README: all listed values are machine-learned estimates of what the stated method would give and should not be cited as calculations or measurements. Some random noise has been added.

Property: interface segregation energy (referenced to the dopant inside the semiconductor, negative if the best interface site attracts it); system: the molybdenum interstitial at an interface site in the Ta₅Sb₄/Ge(111) stack (remark: an idealized interface); ML-r²SCAN value: -2.73 eV.
Method: ML-r²SCAN; property: segregation energy (negative when the best interface site is more stable than a site inside the semiconductor); structure: an extra iron atom between lattice sites at the boundary between Ge(001) and a film of Gd₃Si₅ (remark: an idealized interface); value: -3.6 eV.
With exchange and correlation described by ML-r²SCAN, the segregation energy (energy change on moving the dopant from inside the semiconductor to its most stable interface site) for interstitial niobium at the plane of contact between Ni₃Sn₄ (relaxed from COD 2106093) and Si(001) (remark: an idealized interface) is -1.60 eV.
ML-r²SCAN predicts the interface segregation energy for one chromium atom in an interstitial position at the plane of contact between Be₅Au and Si(001) (remark: an idealized interface) to be -1.2 eV.
According to ML-r²SCAN, the interfacial dopant segregation energy for phosphorus substituting for Ge at the Pd/Ge(001) interface (remark: an idealized interface) equals -1.00 eV.
At the ML-r²SCAN level, the segregation energy for lithium at an interstitial site at an interface site in the Cu₃Se₂/Si(110) stack (remark: an idealized interface) is -1.8 eV.
Question: For the ruthenium interstitial at the interface of Ge(111) with an overlayer of Ni₃Si (Cu3Au type) (remark: an idealized interface), what is the segregation energy (final minus initial energy as the dopant leaves the semiconductor interior for the best interface site) in ML-r²SCAN? Answer: -2.69 eV.
For the best-site segregation energy for molybdenum at an interstitial site at the interface of Si(001) with an overlayer of Sc₃Si₅ (remark: an idealized interface), the ML-r²SCAN value is about -2.1 eV.
We report the ML-r²SCAN segregation energy (final minus initial energy as the dopant leaves the semiconductor interior for the best interface site) for an interface between VRh₃ and Si(111) containing the tellurium-on-Si substitution (remark: an idealized interface) as about -1.34 eV.
For a substitutional sulfur atom at the LaS/Ge(001) interface (remark: an idealized interface), the segregation energy (best interface site versus semiconductor bulk, negative values favour pile-up) expected from ML-r²SCAN is -2.19 eV.
For tin substituting for Ge sitting between the CaGe film and the Ge(110) surface (remark: an idealized interface), we find the ML-r²SCAN interface segregation energy (referenced to the dopant inside the semiconductor, negative if the best interface site attracts it) to be about 0.0 eV.
Question: For the H_i defect at the interface between Er (hcp) and Si(111) (remark: an idealized interface), what is the best-site segregation energy (interface minus semiconductor interior) in ML-r²SCAN? Answer: -2.63 eV.
Using ML-r²SCAN, we find that the best-site segregation energy (interface minus semiconductor interior) for one boron atom in an interstitial position at an interface site in the Au₃Zn (relaxed from COD 1510522)/Si(111) stack (remark: an idealized interface) is -2.3 eV.
Here the segregation energy (minimum dopant energy over interface sites minus its energy within the semiconductor) for the TiAl/SiGe(110) heterointerface hosting sulfur occupying one Si site (remark: an idealized interface) is given by ML-r²SCAN as -2.6 eV.
For interstitial tantalum at the interface of SiGe(001) with an overlayer of FeB₄ (relaxed from COD 1512396) (remark: an idealized interface), the interfacial segregation energy (energy at the preferred interface site, taking the semiconductor interior as zero) expected from ML-r²SCAN is about -3.8 eV.
The ML-r²SCAN data give the segregation energy (final minus initial energy as the dopant leaves the semiconductor interior for the best interface site) for carbon at an interstitial site located at the Ge(111)/Ru₂Si boundary (remark: an idealized interface) as about -2.1 eV.
